# Machine-learning estimates for possibly hypothetical materials

[ML-r²SCAN] KNiMoO4F in C2/c: energy offset between the first and second valence bands = 0.014 eV
[ML-r2SCAN+rVV10] AuGa5Te8 in C2: energy offset between the first and second valence bands = 0.017 eV
[ML-r2SCAN+rVV10] NaHoS2 in R-3m: energy offset between the first and second valence bands = 0.001 eV
[ML-r²SCAN] CaGe(BO3)2 in R-3: energy offset between the first and second valence bands = 0.022 eV
[ML-r²SCAN] La2ErInO6 in P2_1/c: energy offset between the first and second valence bands = 0.005 eV
[ML-r²SCAN] MgGa2TeS3 in P4_2/m: energy offset between the first and second valence bands = 0.031 eV
[ML-r2SCAN+rVV10] BaCaIn2Cl6 in R3: energy offset between the first and second valence bands = 0.113 eV
[ML-r²SCAN] CaSnV2O8 in C2/m: energy offset between the first and second valence bands = 0.238 eV